Machine-learning estimates, not calculations

3C-SiC, In_C-V_C pair, q = +1; ML-HSE06; hopping barrier for long-range diffusion 7.04 eV
monoclinic HfO2, vacancy of O next to interstitial Cu; surrogate HSE06 (remark: shallow levels aren't counted); energy of the 0/-1 transition above the valence band top 4.93 eV
θ-Al2O3, interstitial Si atom in the +2 charge state; estimated HSE06; hopping barrier for long-range diffusion 0.92 eV
α-quartz SiO2 [P3221], nitrogen atom occupying an oxygen site next to an oxygen atom at an interstitial site; estimated HSE06; complex binding energy, N_O(0) + O_i(0) → N_O–O_i(0) 2.02 eV
ZrO2, -5 state of Sc on Zr moving with a neighbouring V_Zr, tetragonal; surrogate r2SCAN; migration barrier 2.97 eV